Estimates, from a fitted model

Table. ML-estimated energy gap [eV].
BaTa4O11 | 4.13
Hg0.43Cd0.57Se | 0.75
NaYb0.99Gd0.01O2 | 4.51
CaNaAs3O9 | 4.87
AsS0.9Se0.1 | 2.15
Fe6Se10Pb | 0.44
Ca0.4Sr1.6V2O7 | 2.97
B0.8Bi0.2HO2 | 3.98
RbIF2 | 2.99
Na2.1H0.9FeP2O8 | 2.58
Zn0.11Hg0.89Se | 0.51
Mg0.97Ga1.98Se0.8O3.2 | 3.50
Sr2ZnO2Cu1.8Ba0.2Se2 | 2.20
WS1.4Cl1.6 | 1.71
Mo0.75W0.25Se2 | 1.54
CuBi2O6 | 1.13
Ag4.78Ba6Sn2.22S16 | 2.04
KAs3F10 | 5.95
CaGeN2 | 3.71
SnK2I6 | 1.52
K3Ta0.4Zr1.6AsS11 | 2.14
Bi2S0.04O2.96 | 2.90
SiS1.95O0.05 (P-3m1) | 3.73
Ag3Li2NaN6C6 | 3.84
As5Fe3 | 0.11
NdSc0.9In0.1O3 | 5.38
Eu2HgP2 | 0.58
GaBaRbO3 | 4.49
CsTl(SbSe4)2 | 1.51
Sr6Sb2C3Cl31 | 4.15
FeI0.8F1.2 | 4.15
Na4.63Mn0.37TeO6 | 2.39